Estimates for ideal, clean interfaces

ML-predicted r²SCAN+rVV10 run on V8N(110)/TbHg(110) interface finished: ideal work of separation = 3.1 J m⁻²
ML-predicted r²SCAN+rVV10 run on LaRh(111)/hexagonal NbN(10-12) interface finished: ideal work of separation = 3.4 J m⁻²
ML-predicted r²SCAN+rVV10 run on ZnTe(110)/rhombohedral LaAlO3(11-20) interface finished: ideal work of separation = 0.7 J m⁻²
ML-predicted r²SCAN+rVV10 run on Fm-3m Pt(100) on I41/a SrMoO4(001) (remark: this method failed a lab check: work of separation) finished: ideal work of separation = 0.9 J m⁻²
ML-predicted r²SCAN+rVV10 run on VP(10-10)/Ti3O(10-11) interface finished: ideal work of separation = 3.4 J m⁻²
ML-predicted r²SCAN+rVV10 run on Pm-3m Sc3InN(110) on Cmcm Hf3AlN(010) finished: ideal work of separation = 2.6 J m⁻²
ML-predicted r²SCAN+rVV10 run on ThTe(111)/Na2Se(111) interface (remark: this method failed a lab check: work of separation) finished: ideal work of separation = 0.6 J m⁻²
ML-predicted r²SCAN+rVV10 run on Ca(001)/Li2O(110) stack (remark: this method failed a lab check: a work of adhesion's change between two substrates) finished: ideal work of separation = 0.8 J m⁻²
ML-predicted r²SCAN+rVV10 run on rhombohedral BaTiO3(11-20)/CaTiO3(001) interface finished: ideal work of separation = 2.6 J m⁻²
ML-predicted r²SCAN+rVV10 run on HoHg(110)/Ni3C(01-12) interface finished: ideal work of separation = 3.4 J m⁻²
ML-predicted r²SCAN+rVV10 run on Ir(111)/corundum-structured Al2O3(11−20) stack (remark: this method failed a lab check: a work of adhesion's change between two substrates) finished: ideal work of separation = 1.3 J m⁻²
ML-predicted r²SCAN+rVV10 run on FeNi3(111)/CaTi2O4(001) interface finished: ideal work of separation = 2.5 J m⁻²
ML-predicted r²SCAN+rVV10 run on Ir3Ge7(110)/tetragonal PbTiO3(100) interface (remark: this method failed a lab check: work of separation) finished: ideal work of separation = 1.2 J m⁻²
ML-predicted r²SCAN+rVV10 run on SrGd2O4(100)/Sr2NI(0001) interface finished: ideal work of separation = 0.2 J m⁻²
ML-predicted r²SCAN+rVV10 run on PdGa(100)/Ni2Si(001) interface finished: ideal work of separation = 3.3 J m⁻²
ML-predicted r²SCAN+rVV10 run on Pnma GeS(100) on Pmn21 Te2SO7(110) finished: ideal work of separation = 0.3 J m⁻²
ML-predicted r²SCAN+rVV10 run on P4/mmm CuAu(110) on Pnma YCuS2(100) (remark: this method failed a lab check: work of separation) finished: ideal work of separation = 1.1 J m⁻²
ML-predicted r²SCAN+rVV10 run on RuAl(110) on Pd2Si(10−11) (Fe2P structure) (remark: this method has passed no lab check, and failed one on pairs that react) finished: ideal work of separation = 3.4 J m⁻²
ML-predicted r²SCAN+rVV10 run on Pm-3m ZrRh3(110) on Pm-3n V3Sb(110) finished: ideal work of separation = 6.2 J m⁻²
ML-predicted r²SCAN+rVV10 run on hexagonal Co(10-10)/GaAs(110) interface (remark: this method failed a lab check: work of separation) finished: ideal work of separation = 2.1 J m⁻²
ML-predicted r²SCAN+rVV10 run on MgIn2S4(100)/SnO(001) interface finished: ideal work of separation = 0.3 J m⁻²
ML-predicted r²SCAN+rVV10 run on Mo(110)/CaTiO3(100) stack (remark: this method failed a lab check: a work of adhesion's change between two substrates) finished: ideal work of separation = 2 J m⁻²
ML-predicted r²SCAN+rVV10 run on Pm-3m BaNbO3(100) on Pmmn RuB2(110) finished: ideal work of separation = 2.1 J m⁻²
ML-predicted r²SCAN+rVV10 run on WB2(10-12)/TaN(10-11) (P-6m2) interface finished: ideal work of separation = 4.8 J m⁻²
ML-predicted r²SCAN+rVV10 run on Ta4AlC3(0001)/NbGe2(10-10) interface finished: ideal work of separation = 3.9 J m⁻²
ML-predicted r²SCAN+rVV10 run on C2/m TiO(001) on P4/mmm TiAl(001) finished: ideal work of separation = 3 J m⁻²
ML-predicted r²SCAN+rVV10 run on ThP(100)/FeSe2(101) interface (remark: this method failed a lab check: work of separation) finished: ideal work of separation = 1.3 J m⁻²
ML-predicted r²SCAN+rVV10 run on TbMg(110)/Sr3Ti2O7(001) interface (remark: this method failed a lab check: work of separation) finished: ideal work of separation = 1.5 J m⁻²
ML-predicted r²SCAN+rVV10 run on Cmcm ScGe(001) on P-3m1 ZrTe2(0001) finished: ideal work of separation = 0.8 J m⁻²
ML-predicted r²SCAN+rVV10 run on Sb2S3(100)/KI(100) interface finished: ideal work of separation = 0.2 J m⁻²
ML-predicted r²SCAN+rVV10 run on NdZn(110)/Nb5Se4(110) interface finished: ideal work of separation = 1.6 J m⁻²